## K2O(111)/GaAs(100), fit 2
ML-r2SCAN+rVV10 results
remark: this method failed a lab check
work of separation (WoS): 0.89 J m-2

## YCu2 on GaAs(110)
ML-r²SCAN results
energy per unit interface area: -0.77 J m-2

## NaScO2(10-14) covered by CdTe(100)
ML-r2SCAN+rVV10 with HSE06 band edges results
valence band discontinuity ΔEv (positive if higher in CdTe): 1.98 eV

## bilayer Bi2Te2S
ML-r2SCAN+rVV10 results
remark: this method failed a lab check
reversible work of separation per unit interface area: 0.289 J m-2

## La4RuPt2 (No. 55)
ML-r²SCAN results
heat of formation: -0.82 eV per atom

## Ag7NbS6 (No. 1)
ML-r²SCAN results
ε(0): 13.9

## non-crystalline Ge0.37P0.08Te0.06Se0.49
ML-r2SCAN with HSE06's shift results
remark: a learned potential made the glass; this method failed a lab check
predicted Tauc gap: 1.07 eV

## GeBi2Se (Pm), neutral Bi vacancy, Bi-rich
ML-r2SCAN+rVV10 results
E_form: 0.85 eV